Predictions of a model fitted to DFT for materials that may not exist (not first-principles results)

ML-r²SCAN run on rubidium copper uranium telluride Rb2Cu2UTe4 (space group C2/m) finished: energy of the next same-spin conduction band above the lowest conduction band = 0.12 eV
ML-r²SCAN run on Ca2Al4ZnCr2Pd (space group Imm2) finished: Re(ε) at 633 nm = -2.8